ML estimates (not calculations)

1. RuGe2 (Cmce): ML-DFT-r2SCAN plasma frequency 1.33 eV
2. CuAu3Ga (P-1): ML-r²SCAN, from the Fermi surface mean intraband plasma frequency 6.60 eV
3. Y3CrZn (C2/m): ML-DFT-r2SCAN plasma frequency 1.81 eV
4. Ti5Mn4Al (P4/mmm): ML-DFT-r2SCAN plasma energy ħω_p (r2SCAN) 3.36 eV
5. ZrPdAu2 (Pmmn): ML-DFT-r2SCAN plasma frequency 4.23 eV
6. BaNi2B2 (P-4): ML-DFT-r2SCAN plasma frequency 2.06 eV
7. La6Mg2Zn5F (Fmm2): ML-DFT-r2SCAN plasma frequency 2.17 eV
8. Rh3Zn2 (R-3m): ML-DFT-r2SCAN plasma frequency 5.04 eV